A fitted model's guesses.

We ran ML-r2SCAN+rVV10 on CsSbH2Br8 (space group P-1) and found that its average volume per atom is 32.1 A^3/atom.

We ran ML-DFT (r2SCAN) on Ti₈Ta₃Y₃N₁₈ (space group Pmn2₁) and found that its P-wave velocity VP is 7.80 km/s.

When CaSi₁₂RuPt₉ (space group P6₃mc) is calculated with ML-DFT (r2SCAN), the magnitude of the spin polarization at the Fermi level is 3.9 %.

We ran ML-DFT (r2SCAN) on Nb₂TiN (space group P4/mmm) and found that its unscreened Drude ħω_p is 4.94 eV.